Estimates for ideal, clean interfaces

formula & theory & remark & interface separation energy [J/m2] \\
\hline
P63/mmc NiSb(10-11) on P-3m1 Ge2Sb2Te5(0001) & surrogate r2SCAN+rVV10 & this method failed a lab check: work of separation & 1.06 \\
Im-3m V(110) on Pm-3m KMgF3(100) & surrogate r2SCAN+rVV10 & this method failed a lab check: work of separation & 0.63 \\
RbI(100) (Fm$\bar{3}$m)/BN(100) (F$\bar{4}$3m) interface & surrogate r2SCAN+rVV10 & - & 0.33 \\
P63/mmc Ti3AlC2(0001) on P4/nmm BiOF(001) & surrogate r2SCAN+rVV10 & this method failed a lab check: work of separation & 2.79 \\